Ir9Sc4SrY5 [P6_3/mcm, hexagonal] was studied in ML-r2SCAN meta-GGA, where its bare plasma frequency ωpl equals 3.26 eV.
Within ML-r2SCAN meta-GGA, AsNi5 [C2/m, monoclinic] is found to have a bare plasma frequency ωpl of 3.77 eV.
FS2Se4Ti2 [P-4m2, tetragonal] was studied in ML-r2SCAN+rVV10, where its bare plasma frequency ωpl equals 3.73 eV.
Within ML-r2SCAN, from the Fermi surface, Te2Th [Pnma, orthorhombic] is found to have an average plasma frequency ωp of 0.58 eV.
Ru5Ti4V [Cm, monoclinic] was studied in ML-r2SCAN meta-GGA, where its bare plasma frequency ωpl equals 3.77 eV.
Within ML-r2SCAN meta-GGA, Ca2Cu8Ni3Pt3 [P6_3mc, hexagonal] is found to have a bare plasma frequency ωpl of 3.19 eV.
Within ML-r2SCAN meta-GGA, Fe2AsS3 [P21] is found to have a bare plasma frequency ωpl of 1.25 eV.
Within an ML model of the bands' velocities (r2SCAN, with PBEsol's spin-orbit correction), As2AuInNa2 [P2_1/m, monoclinic] is found to have a ħω_p (r²SCAN) of 0.80 eV.